Machine-learning estimates, not calculations

{"compound": "cubic CsHgF3(110) covered by rhombohedral NaInS2(10-14)", "method": "estimated r²SCAN+rVV10", "work of separation [J/m²]": 0.79}
{"compound": "Pnnm CrB4(100) on P63mc BeO(10-10)", "method": "estimated r²SCAN+rVV10", "remark": "this method failed a lab check: work of separation", "work of separation [J/m²]": 1.71}
{"compound": "P6/mmm NbAu2(10-10) on P63/mmc Sr(0001)", "method": "estimated r²SCAN+rVV10", "work of separation [J/m²]": 2.64}
{"compound": "orthorhombic Ti9Se2(010) covered by trigonal Ti6O(10-10)", "method": "estimated r²SCAN+rVV10", "work of separation [J/m²]": 3.17}
{"compound": "P213 CoSi(100) on Fm-3m ThP(100)", "method": "estimated r²SCAN+rVV10", "work of separation [J/m²]": 2.1}
{"compound": "NaCl-type KH(100) covered by full-Heusler Co2MnAl(100)", "method": "estimated r²SCAN+rVV10", "remark": "this method failed a lab check: work of separation", "work of separation [J/m²]": 1.08}
{"compound": "rhombohedral Bi2Te2S(0001) covered by hexagonal Na3P(10-10)", "method": "estimated r²SCAN+rVV10", "work of separation [J/m²]": 0.41}
{"compound": "cubic Y2Ti2O7(110) covered by rhombohedral MgTiO3(10-14)", "method": "estimated r²SCAN+rVV10", "work of separation [J/m²]": 1.07}
{"compound": "cubic antiperovskite Ca3PN(110) covered by hexagonal NbAu2(11-20)", "method": "estimated r²SCAN+rVV10", "remark": "this method failed a lab check: work of separation", "work of separation [J/m²]": 1.46}
{"compound": "cubic MgAl2O4(110) covered by hexagonal MoP(0001)", "method": "estimated r²SCAN+rVV10", "remark": "this method failed a lab check: work of separation", "work of separation [J/m²]": 1.72}
{"compound": "monoclinic TiO(001) covered by hexagonal TiB2(10-11)", "method": "estimated r²SCAN+rVV10", "work of separation [J/m²]": 2.52}
{"compound": "body-centered cubic Na(111) covered by orthorhombic Mo2C(101)", "method": "estimated r²SCAN+rVV10", "work of separation [J/m²]": 1.62}
{"compound": "orthorhombic CaTiO3(010) covered by rhombohedral perovskite LaCuO3(11-20)", "method": "estimated r²SCAN+rVV10", "remark": "this method failed a lab check: work of separation", "work of separation [J/m²]": 1.27}
{"compound": "orthorhombic SnS(100) covered by cubic ZnS(111)A", "method": "estimated r²SCAN+rVV10", "work of separation [J/m²]": 0.32}
{"compound": "rhombohedral Al4C3(0001) covered by cubic CoAl2O4(111)", "method": "estimated r²SCAN+rVV10", "work of separation [J/m²]": 0.84}
{"compound": "B1 LiF(100) covered by cubic Ge(111)", "method": "estimated r²SCAN+rVV10", "work of separation [J/m²]": 0.3}
{"compound": "cubic GaSb(111)B covered by rhombohedral Ga2O3(0001)", "method": "estimated r²SCAN+rVV10", "work of separation [J/m²]": 1.23}
{"compound": "In(101) in contact with TiAl-terminated Ti3AlN(111)", "method": "estimated r²SCAN+rVV10", "remark": "this method has passed no lab check, and failed one on pairs that react", "work of separation [J/m²]": 2.41}
{"compound": "rhombohedral Sr2NI(0001) covered by tetragonal BaZrN2(001)", "method": "estimated r²SCAN+rVV10", "work of separation [J/m²]": 0.3}
{"compound": "orthorhombic ZrSi(111) covered by orthorhombic Ru5Si3(010)", "method": "estimated r²SCAN+rVV10", "work of separation [J/m²]": 3.76}
{"compound": "rhombohedral perovskite PrAlO3(10-14) covered by 3C-Ag(111)", "method": "estimated r²SCAN+rVV10", "remark": "this method failed a lab check: work of separation", "work of separation [J/m²]": 0.75}
{"compound": "TiN(001) in contact with YAlO3(010)", "method": "estimated r²SCAN+rVV10", "remark": "this method failed a lab check: a work of adhesion's change between two substrates", "work of separation [J/m²]": 2.02}
{"compound": "trigonal IrGe4(10-11) covered by cubic TaN(100)", "method": "estimated r²SCAN+rVV10", "work of separation [J/m²]": 2.02}
{"compound": "cubic PbTe(110) covered by tetragonal Nb3Si2(100)", "method": "estimated r²SCAN+rVV10", "remark": "this method failed a lab check: work of separation", "work of separation [J/m²]": 1.96}